Please note that all values here are machine-learned estimates of the indicated method's results, not actual calculations or measurements. Some random noise has been added.

System: the Ga-on-Ge substitution paired with Ba substituting for Ge at nearest-neighbour distance in SiGe (F-43m); functional: ML-estimated HSE06; neutral-state binding energy: 0.64 eV.
In ML-estimated HSE06, the binding energy (separated minus paired, all defects neutral) associated with a complex of O substituting for Si and substitutional O on the Si site at nearest-neighbour separation in SiGe, ordered as zinc blende (the real alloy is random) is 1.3 eV.
The ML-estimated HSE06 result for the pair binding energy of Au at a site normally held by Ge and a single Cu atom replacing Si in adjacent positions in the SiGe (F-43m) lattice (remark: all defects neutral) is about 0.5 eV.
ML-estimated HSE06 puts the incremental binding energy (separate cluster and interstitial minus the combined complex, all neutral) for the O_i defect added to the dopant-decorated vacancy AsV in Si at about 2.4 eV.
In the ML-estimated HSE06 description of Ge (Fd-3m) containing the Cr interstitial attached to the vacancy-dopant cluster Al3V (remark: all defects neutral), the interstitial-to-cluster binding energy is 2.33 eV.
For a defect pair in Si (Fd-3m) with a single Al atom replacing Si next to the Al_Si substitutional defect, we find the ML-estimated HSE06 binding energy (neutral pair relative to its separate neutral parts, positive if bound) to be -0.3 eV.
Our ML-estimated HSE06 estimate of the association energy (energy released on pairing, with all species neutral) for Ni on a host lattice site and a substitutional Zr atom on neighbouring sites in Ge (Fd-3m) is about 1.7 eV.
For As on the Si sublattice directly beside one Pd atom in place of a host Si atom in SiGe, ordered as zinc blende (the real alloy is random), the neutral complex binding energy at the ML-estimated HSE06 level of theory is 1.4 eV.
ML-estimated HSE06 pair binding strength (energy by which the neutral pair lies below its separate neutral constituents) for the first-neighbour pair formed by the Na_i defect and the Co interstitial in germanium: about 0.85 eV.
Here the binding energy (energy released when two neutral defects form a neutral pair) for an extra Na atom between lattice sites and the Re-on-Si substitution on neighbouring sites in SiGe, ordered as zinc blende (the real alloy is random) is given by ML-estimated HSE06 as 1.31 eV.
At the ML-estimated HSE06 level, the association energy (energy released on pairing, with all species neutral) for a defect pair in SiGe, ordered as zinc blende (the real alloy is random) with Cd at a site normally held by Ge next to one Ru atom in place of a host Ge atom is 0.46 eV.
The ML-estimated HSE06 functional places the trapping energy (energy released when the neutral cluster binds one more neutral interstitial) for one Cl atom in an interstitial position attached to the vacancy-dopant cluster GeV in Si (Fd-3m) at 3.6 eV.
When the defect in silicon made by adding the O_i defect to a complex of one vacancy and one Sn on adjoining lattice sites is treated with ML-estimated HSE06, the interstitial detachment energy (cost of moving the added interstitial far from the cluster, all species neutral) is 2.0 eV.
